Output of a DFT surrogate for known or invented materials (not first-principles results)

YMg5Sn2 in Pmmn / ML-r2SCAN meta-GGA / intrinsic resistivity at 300 K 25.6 μΩ-cm